Neural-network predictions for real and hypothetical materials (not calculations).

We ran ML-r²SCAN on amorphous Mg<sub>0.13</sub>B<sub>0.87</sub> (remark: a learned potential made the glass; the modulus is about 15% above a fully relaxed glass's) and found that its Young's modulus is 192 GPa.
We ran ML-r²SCAN+rVV10 on amorphous Si<sub>0.08</sub>Sb<sub>0.28</sub>S<sub>0.64</sub> (remark: a learned potential made the glass) and found that its Young's modulus is 17 GPa.
When amorphous Co82Mg15Al3 oxide is calculated with ML-r²SCAN+rVV10 (remark: a learned potential made the glass), the Young's modulus is 111 GPa.
We ran ML-r²SCAN+rVV10 on amorphous In<sub>0.14</sub>C<sub>0.59</sub>N<sub>0.12</sub>H<sub>0.15</sub> (2.709 g/cc) (remark: a learned potential made the glass) and found that its Young's modulus is 281 GPa.
We ran ML-r²SCAN on Ga<sub>0.31</sub>Ti<sub>0.24</sub>Ni<sub>0.17</sub>B<sub>0.28</sub> glass (remark: a learned potential made the glass; the modulus is about 15% above a fully relaxed glass's) and found that its Young's modulus is 151 GPa.
When amorphous Ba<sub>0.13</sub>Ge<sub>0.16</sub>Te<sub>0.71</sub> is calculated with ML-r²SCAN+rVV10 (remark: a learned potential made the glass), the Young's modulus is 21 GPa.
When amorphous Ni<sub>0.7</sub>N<sub>0.3</sub> is calculated with ML-r²SCAN (remark: a learned potential made the glass; the modulus is about 15% above a fully relaxed glass's), the Young's modulus is 114 GPa.
We ran ML-r²SCAN+rVV10 on amorphous 79.5SiO₂–12B₂O₃–8.4P₂O₅ (mol%) (remark: a learned potential made the glass) and found that its Young's modulus is 53 GPa.
When amorphous Ge41Se59 is calculated with ML-r²SCAN+rVV10 (remark: a learned potential made the glass), the Young's modulus is 22 GPa.
We ran ML-r²SCAN+rVV10 on amorphous HfLaAlO<sub>x</sub>N<sub>y</sub> (Hf:La:Al = 52:34:14, O:N = 87:13) (remark: a learned potential made the glass) and found that its Young's modulus is 115 GPa.
We ran ML-r²SCAN+rVV10 on amorphous Si<sub>0.59</sub>In<sub>0.41</sub>O<sub>1.795</sub> (remark: a learned potential made the glass) and found that its Young's modulus is 77 GPa.
We ran ML-r²SCAN+rVV10 on amorphous SiMgBO<sub>x</sub>N<sub>y</sub> (Si:Mg:B = 56:31:13, O:N = 78:22) (remark: a learned potential made the glass) and found that its Young's modulus is 104 GPa.